Surrogate-model predictions for known or invented materials.

We ran ML-r²SCAN with HSE06 band edges on F vacancy in CuRuF6 [P-3] (remark: further charges may be stable) and found that its transition level above valence band (+1/0) is 1.2 eV.